Surrogate-model predictions for materials that may not exist (not simulated directly):

the Al<sub>0.0625</sub>Ga<sub>0.9375</sub>As<sub>0.5</sub>P<sub>0.375</sub>Sb<sub>0.125</sub>/Ga<sub>0.6875</sub>Al<sub>0.3125</sub>As heterojunction, strained to GaAs (001) was studied in ML-HSE06+SOC (remark: this method failed a lab check), where its band offset VBM(Al<sub>0.0625</sub>Ga<sub>0.9375</sub>As<sub>0.5</sub>P<sub>0.375</sub>Sb<sub>0.125</sub>) − VBM(Al<sub>0.3125</sub>Ga<sub>0.6875</sub>As) equals 0.19 eV.
Within ML-HSE06+SOC, the Al<sub>0.875</sub>In<sub>0.125</sub>As/Ga<sub>0.9375</sub>In<sub>0.0625</sub>As heterojunction, strained to GaAs (110) (remark: this method failed a lab check) is found to have a band offset VBM(In<sub>0.125</sub>Al<sub>0.875</sub>As) − VBM(In<sub>0.0625</sub>Ga<sub>0.9375</sub>As) of -0.45 eV.
Within ML-HSE06+SOC, the In<sub>0.25</sub>Al<sub>0.125</sub>Ga<sub>0.625</sub>As/Al<sub>0.375</sub>Ga<sub>0.625</sub>As<sub>0.3125</sub>Sb<sub>0.6875</sub> heterojunction, strained to GaAs (001) (remark: this method failed a lab check) is found to have a band offset VBM(In<sub>0.25</sub>Al<sub>0.125</sub>Ga<sub>0.625</sub>As) − VBM(Al<sub>0.375</sub>Ga<sub>0.625</sub>As<sub>0.3125</sub>Sb<sub>0.6875</sub>) of -0.69 eV.
the In<sub>0.1875</sub>Al<sub>0.6875</sub>Ga<sub>0.125</sub>P/Al<sub>0.3125</sub>In<sub>0.6875</sub>P heterojunction, strained to Al<sub>0.625</sub>Ga<sub>0.375</sub>P (001) was studied in ML-HSE06+SOC (remark: this method failed a lab check), where its band offset VBM(In<sub>0.1875</sub>Al<sub>0.6875</sub>Ga<sub>0.125</sub>P) − VBM(In<sub>0.6875</sub>Al<sub>0.3125</sub>P) equals -0.41 eV.
Within ML-HSE06+SOC, the CdTe<sub>0.3125</sub>S<sub>0.6875</sub>/InAs heterojunction, strained to CdS<sub>0.125</sub>Se<sub>0.875</sub> (001) (remark: this method failed a lab check) is found to have a band offset VBM(CdS<sub>0.6875</sub>Te<sub>0.3125</sub>) − VBM(InAs) of -0.53 eV.
Within ML-HSE06+SOC, the Al<sub>0.9375</sub>Ga<sub>0.0625</sub>P<sub>0.25</sub>Sb<sub>0.75</sub>/In<sub>0.375</sub>Ga<sub>0.625</sub>As<sub>0.375</sub>P<sub>0.625</sub> heterojunction, strained to GaSb (001) (remark: this method failed a lab check) is found to have a band offset VBM(Al<sub>0.9375</sub>Ga<sub>0.0625</sub>P<sub>0.25</sub>Sb<sub>0.75</sub>) − VBM(In<sub>0.375</sub>Ga<sub>0.625</sub>As<sub>0.375</sub>P<sub>0.625</sub>) of 0.01 eV.
the Al<sub>0.5625</sub>Ga<sub>0.4375</sub>As<sub>0.0625</sub>Sb<sub>0.9375</sub>/In<sub>0.6875</sub>Al<sub>0.125</sub>Ga<sub>0.1875</sub>As heterojunction, strained to In<sub>0.375</sub>Al<sub>0.625</sub>As (001) was studied in ML-HSE06+SOC (remark: this method failed a lab check), where its band offset VBM(Al<sub>0.5625</sub>Ga<sub>0.4375</sub>As<sub>0.0625</sub>Sb<sub>0.9375</sub>) − VBM(In<sub>0.6875</sub>Al<sub>0.125</sub>Ga<sub>0.1875</sub>As) equals 0.64 eV.
the In<sub>0.375</sub>Al<sub>0.625</sub>P<sub>0.9375</sub>Sb<sub>0.0625</sub>/InP heterojunction, strained to GaAs (110) was studied in ML-HSE06+SOC (remark: this method failed a lab check), where its band offset VBM(In<sub>0.375</sub>Al<sub>0.625</sub>P<sub>0.9375</sub>Sb<sub>0.0625</sub>) − VBM(InP) equals -0.29 eV.
CdS0.0625Se0.9375/In0.1875Ga0.8125Sb on InAs(001) was studied in ML-HSE06+SOC (remark: this method failed a lab check), where its band offset VBM(CdS<sub>0.0625</sub>Se<sub>0.9375</sub>) − VBM(In<sub>0.1875</sub>Ga<sub>0.8125</sub>Sb) equals -1.52 eV.
the Ge/Si<sub>0.28125</sub>Ge<sub>0.65625</sub>Sn<sub>0.0625</sub> heterojunction, strained to Si (001) was studied in ML-HSE06+SOC (remark: this method failed a lab check), where its band offset VBM(Ge) − VBM(Si<sub>0.28125</sub>Ge<sub>0.65625</sub>Sn<sub>0.0625</sub>) equals 0.15 eV.
Within ML-HSE06+SOC, the Ga<sub>0.5625</sub>In<sub>0.4375</sub>Sb/In<sub>0.375</sub>Al<sub>0.625</sub>As<sub>0.75</sub>Sb<sub>0.25</sub> heterojunction, strained to GaSb (001) (remark: this method failed a lab check) is found to have a band offset VBM(In<sub>0.4375</sub>Ga<sub>0.5625</sub>Sb) − VBM(In<sub>0.375</sub>Al<sub>0.625</sub>As<sub>0.75</sub>Sb<sub>0.25</sub>) of 0.69 eV.
Within ML-HSE06+SOC, the In<sub>0.375</sub>Al<sub>0.5625</sub>Ga<sub>0.0625</sub>As<sub>0.25</sub>Sb<sub>0.75</sub>/MgSe heterojunction, strained to InAs (001) (remark: this method failed a lab check) is found to have a band offset VBM(In<sub>0.375</sub>Al<sub>0.5625</sub>Ga<sub>0.0625</sub>As<sub>0.25</sub>Sb<sub>0.75</sub>) − VBM(MgSe) of 2.12 eV.